Output of a DFT surrogate for materials that may not exist (not calculations):

With ML-r2SCAN+rVV10, we obtain for the interface between Mg(0001) and MoSi-terminated Mo₃Si(001) (A15 type) (remark: this method failed a lab check) a reversible work per unit area to separate the interface into two free surfaces of 2.35 J/m^2.

With ML-r2SCAN+rVV10, we obtain for the interface between Be(0001) and KCl(001) (rock salt type) (remark: this method failed a lab check) a reversible work per unit area to separate the interface into two free surfaces of 0.22 J/m^2.